These calculated values have been blurred a little, so none is exact

cuprite (Cu2O), hydrogen in an interstitial position complexed with hydrogen in an interstitial position | approximate HSE06 | binding energy (positive if they attract) (H_i(0) + H_i(0) → H_i–H_i(0)) 1.19 eV
wurtzite ZnO, substitutional lithium impurity at the zinc site complexed with a zinc vacancy | approximate HSE06 | transition level above valence band (-1/-2) 1.06 eV
β-Si3N4, substitutional boron impurity at the silicon site complexed with a substitutional titanium impurity at the silicon site | approximate HSE06 | binding energy (positive if they attract) (B_Si(-1) + Ti_Si(-1) → B_Si–Ti_Si(-2)) -0.8 eV
HfO2 (Pca21), Al on Hf's site next to Mg on Hf's site | approximate HSE06 (remark: the host may rearrange around Al_Hf–Mg_Hf(-1); the host may rearrange around Mg_Hf(0)) | binding energy (positive if they attract) (Al_Hf(-1) + Mg_Hf(0) → Al_Hf–Mg_Hf(-1)) 1.26 eV
GaP (F-43m), H migration by the interstitial mechanism, zinc-blende, charge +1 | approximate r²SCAN | migration barrier (in all three dimensions) 0.54 eV
c-In2O3, substitutional aluminum impurity at the indium site complexed with a substitutional nitrogen impurity at the oxygen site | approximate HSE06 | transition level above valence band (+2/+1) 2.33 eV
ordered Hf0.5Zr0.5O2 (Pc, #7), substitutional silicon impurity at the hafnium site complexed with a substitutional tungsten impurity at the hafnium site, ordered alloy structure | approximate HSE06 | binding energy (positive if they attract) (Si_Hf(0) + W_Hf(+1) → Si_Hf–W_Hf(+1)) 0.69 eV
BN (P63/mmc), H migration by the interstitial mechanism, hexagonal, charge -1 | approximate r²SCAN | migration barrier (within the (0 0 1) plane) 0 eV